These calculated values have been blurred a little, so none is exact.

For reference, the approximate HSE06 binding energy of the complex (neutral defects, positive means attraction) for an O–P defect pair (OC–PC) in diamond (C) is 3.56 eV.
Approximate HSE06 (VASP, unrelaxed) | S for Si in plane 2 (site 1, with 3 Ge and 1 Si as neighbours) at a contact of amorphous Ti0.50(Si,Ge)0.50 on Si0.5Ge0.5, sample 10 | E<sub>seg</sub> relative to the bulk | -1.51 eV
The bulk-to-interface segregation energy ΔE<sub>seg</sub> (In<sub>0.25</sub>Ga<sub>0.75</sub>As bulk reference) for selenium substituted for arsenic at the interface of In<sub>0.25</sub>Ga<sub>0.75</sub>As grown on GaAs(001) (1.56×10¹⁴ cm⁻²), according to approximate HSE06, is about 0.06 eV.
Q: What is the approximate r2SCAN+rVV10 with HSE06 band edges CBM of the film relative to the substrate for zinc oxide (11-20) grown on barium peroxide (001)? A: -1.1 eV.
The approximate r2SCAN number for the energy of the lowest-lying structure found with net charge +2 and pair distance 3.22 Å, referenced to the closest pair of a Cl–Hf defect pair (ClO–HfAl) in corundum (Al<sub>2</sub>O<sub>3</sub>) is about -0.19 eV.
Approximate r2SCAN with HSE06 band edges E<sub>F</sub> − E<sub>v</sub> at the interface for the IrSn/3C-SiC (110) interface (remark: this method failed its lab check): 0.91 eV.
The approximate r2SCAN functional places the activation barrier for 3D migration (upper bound) for Mn diffusing interstitially in hexagonal La<sub>2</sub>O<sub>3</sub> (charge state +2, unpaired electrons: 5) (remark: The lowest form's or the saddle's largest moves, in the smaller cell and then in HSE06, add up to over 0.8 Å, so HSE06's value is less sure) at about 2.3 eV.
The approximate r2SCAN data give the bulk-to-interface segregation energy ΔE<sub>seg</sub> (Al<sub>0.25</sub>Ga<sub>0.75</sub>N bulk reference) for bismuth substituted for nitrogen at the interface of Al<sub>0.25</sub>Ga<sub>0.75</sub>N grown on GaN(0001) (2.85×10¹⁴ cm⁻²) as -0.41 eV.
Turning to the Al<sub>0.5</sub>Ga<sub>0.5</sub>P<sub>0.6875</sub>Sb<sub>0.3125</sub>–GaAs<sub>0.3125</sub>P<sub>0.4375</sub>Sb<sub>0.25</sub> heterointerface on a (001) GaAs substrate, the approximate HSE06 with spin–orbit coupling VBM of the first layer relative to the second layer amounts to about -0.10 eV.
Turning to diffusion of the B<sub>In</sub>-Va<sub>In</sub> complex in bixbyite In<sub>2</sub>O<sub>3</sub> (charge state -3), the approximate r2SCAN 3D migration barrier amounts to about 2.55 eV.
